A fitted model's guesses for known or invented materials (not simulated directly)

Crystal & Symmetry & System & Method & Remark & Result \\
\hline
Mg5 Ni1 O8 Zn2 & P4/mmm, No. 123 & - & ML-r2SCAN+U & - & hole effective mass 1.26 m_e \\
VMg7Ga2 & I4/mmm & - & ML-r²SCAN & - & predicted energy band gap 0.00 eV \\
Cu1 Te4 Zn3 & P-43m, No. 215 & - & ML-r²SCAN & - & ρ(300 K) 33.7 uOhm cm \\
amorphous Si77Ti23 oxide & - & - & an ML model of a learned potential & - & mass density ρm 2.41 g/cm³ \\
orthorhombic SrSnO3(010) with a rock-salt LiH(100) overlayer & - & - & ML-r2SCAN+rVV10 with HSE06 band edges & - & ΔEv (LiH relative to SrSnO3) 1.44 eV \\
As2 O6 Sn1 Tl2 & R-3m, No. 166 & - & ML-HSE06 & - & predicted energy band gap 3.49 eV \\
Fe3Pd8 & C2/m & Fe and Pd on each other's sites, charge: 0 & ML-r²SCAN & - & formation energy of a close antisite pair 0.20 eV \\
Co3 Fe1 O4 & Pm-3m, No. 221 & - & ML-r2SCAN+U & without LO-TO splitting & top zone-centre optical mode 497 cm⁻¹ \\
R-3m B6P(10-11) on Fd-3m ZnRh2O4(110) & - & - & ML-r2SCAN+rVV10 with HSE06 band edges & - & ΔEv (B6P relative to ZnRh2O4) 0.05 eV \\
orthorhombic PbZrO3(001) with an orthorhombic RuP2(101) overlayer, coincidence cell 2 & - & - & ML-r2SCAN+rVV10 with HSE06 band edges & - & ΔEv (RuP2 relative to PbZrO3) 1.95 eV \\
melt-quenched amorphous Sn0.51Si0.25In0.24O1.88 & - & - & ML-r2SCAN+rVV10 & a learned potential made the glass & material density 5.59 g/cm³ \\
Ru2B3 on Si(001) & - & - & ML-r²SCAN & - & interfacial energy 1.02 J m-2 \\
NiMn4S8 & F-43m & - & ML-r²SCAN & - & shear modulus 32.0 GPa \\
Cs9 I20 La3 Zn1 & P-1, No. 2 & at 300 K & ML-r2SCAN+rVV10 & - & κ_lat without phonon-isotope scattering 0.240 W m-1 K-1 \\
Al5 Ir1 La1 Pt1 & Cmc21, No. 36 & - & ML-r²SCAN & - & plasma frequency ωp 4.24 eV \\
Pr4YTbTa2N8 & C2 & (20-1) surface & ML-RPBE & - & RPBE-calculated adsorption energy E_ads for CO -1.06 eV \\
VNi3 on InP(001) & - & - & ML-r2SCAN with HSE06 band edges & this method failed a lab check & φBn 0.39 eV \\
fluorite CaF2 & - & Tm on the Ca site & ML-r²SCAN & further charges may be stable; 4f levels left out & (1+/0) charge transition level above the VBM 8.24 eV \\
C10H10N2O2Se & Cc, No. 9 & - & ML-HSE06 & - & predicted energy band gap 3.44 eV \\
melt-quenched amorphous Si0.71B0.19Lu0.1O1.86 & - & - & ML-r2SCAN+rVV10 & a learned potential made the glass & Young's modulus of elasticity 58 GPa \\
KRh2P3 & Cmcm & - & ML-HSEsol & - & predicted energy band gap 0.00 eV \\
SrSnO3 & I4/mcm & interstitial H, in the growth that favours it most & ML-r2SCAN with HSE06 band edges & further charges may be stable & E_form (EF at midgap) 0.10 eV \\
Pd2GaAl & Fm-3m & (110) surface & ML-r²SCAN & - & adsorption energy E_ads of Cl at the r2SCAN level -1.24 eV \\
Cl23 Li6 Mo1 U3 & P1, No. 1 & - & ML-r2SCAN+U & - & hole effective mass 18.5 m_e \\